Machine-learning estimates for real and hypothetical materials.

ML-r2SCAN meta-GGA gives Hf3O3N2 in Pmm2 (at 300 K) a lattice contribution to thermal conductivity in the isotopically pure limit of 15.6 W/(m·K).
ML-r2SCAN meta-GGA gives RbCaZn2(BO3)2F in P-1 (at 300 K) a lattice contribution to thermal conductivity in the isotopically pure limit of 1.46 W/(m·K).
ML-r2SCAN meta-GGA predicts that ZrTe$_{2}$O$_{8}$ in P2/c has a r2SCAN-BTE orientationally averaged lattice thermal conductivity at 300 K in the isotopically pure limit of 10.8 W/(m·K).
ML-r2SCAN+U gives MnTiO$_{4}$ in Pnma (T = 300 K) a lattice contribution to thermal conductivity in the isotopically pure limit of 14.3 W/(m·K).
ML-r2SCAN meta-GGA predicts that NiSnO3 in Pm-3m (at 300 K) has a lattice contribution to thermal conductivity in the isotopically pure limit of 11.1 W/(m·K).
ML-r2SCAN meta-GGA predicts that VRuSb in F$\bar{4}$3m has a r2SCAN-BTE orientationally averaged lattice thermal conductivity at 300 K in the isotopically pure limit of 17.1 W/(m·K).
ML-r2SCAN+U gives FeCrF$_{6}$ in R$\bar{3}$ (T = 300 K) a lattice contribution to thermal conductivity in the isotopically pure limit of 10.4 W/(m·K).
ML-r2SCAN+U gives Cr2Co4Bi4P2O19 in P-1 (at 300 K) a lattice contribution to thermal conductivity in the isotopically pure limit of 1.35 W/(m·K).
ML-r2SCAN meta-GGA gives Ba$_{2}$Ca$_{6}$B$_{6}$Rh$_{2}$O$_{21}$ in P2$_{1}$ (T = 300 K) a lattice contribution to thermal conductivity in the isotopically pure limit of 1.43 W/(m·K).
ML-r2SCAN meta-GGA gives CdAlBiTe in C2/m (T = 300 K) a lattice contribution to thermal conductivity in the isotopically pure limit of 2.56 W/(m·K).
ML-r2SCAN meta-GGA gives Be2AlSbSe2 in Cmc21 (temperature: 300) a r2SCAN-BTE orientationally averaged lattice thermal conductivity at 300 K in the isotopically pure limit of 34 W/(m·K).
ML-r2SCAN meta-GGA gives Ho$_{2}$P$_{2}$S$_{6}$ in P2$_{1}$/c (T = 300 K) a lattice contribution to thermal conductivity in the isotopically pure limit of 1.74 W/(m·K).
ML-r2SCAN+rVV10 gives ScAsS$_{4}$ in P$\bar{1}$ (temperature: 300) a r2SCAN-BTE orientationally averaged lattice thermal conductivity at 300 K in the isotopically pure limit of 3.04 W/(m·K).
ML-r2SCAN meta-GGA predicts that Tm$_{10}$Zr$_{4}$O$_{23}$ in Amm2 has a r2SCAN-BTE orientationally averaged lattice thermal conductivity at 300 K in the isotopically pure limit of 7.2 W/(m·K).
ML-r2SCAN meta-GGA gives W$_{2}$Si$_{3}$O$_{12}$ in P2$_{1}$3 (T = 300 K) a lattice contribution to thermal conductivity in the isotopically pure limit of 1.27 W/(m·K).
ML-r2SCAN meta-GGA gives Sr$_{8}$Ag$_{2}$Sn$_{14}$PdF$_{48}$ in Pm (T = 300 K) a lattice contribution to thermal conductivity in the isotopically pure limit of 0.65 W/(m·K).